crystal, space group, theory, cohesive energy [eV atom⁻¹]
Cd16H16ClS3O4, "P-1, triclinic", ML-r²SCAN+rVV10, 2.42
Ba2Mg6SbAl, "R-3m, rhombohedral", ML-r²SCAN, 2.30
Sn2As2Te5, Cm, ML-r²SCAN+rVV10, 2.91
Os4OP12, "Im-3, cubic", ML-r²SCAN, 5.08
Cu2CdBa5Sb2O12, "P-1, triclinic", ML-r²SCAN, 4.81
Sr2CaPd3S6, Fmmm, ML-r²SCAN, 4.31
Ba2Ni2Ga3, C2/m, ML-r²SCAN, 3.52
VMnNi2, P4/mmm, ML-r²SCAN, 4.55
Ir6Ta2B, "Fm-3m, cubic", ML-r²SCAN, 7.78
Ca2Ag2PdSi, P-6m2, ML-r²SCAN, 3.53
Zn2IrCuIn4, Amm2, ML-r²SCAN, 3.06
Rb3V2Cd3AsO12, P3m1, ML-r²SCAN, 4.41
Sr2CaAg3Sb2As, P4/nmm, ML-r²SCAN+rVV10, 3.48
Zr3NbMn2B2N4, Amm2, ML-r²SCAN, 6.45
Zn4SeS3, "R3m, rhombohedral", ML-r²SCAN+rVV10, 3.23
Si5Al11C5P11, "Pmm2, orthorhombic", ML-r²SCAN+rVV10, 4.94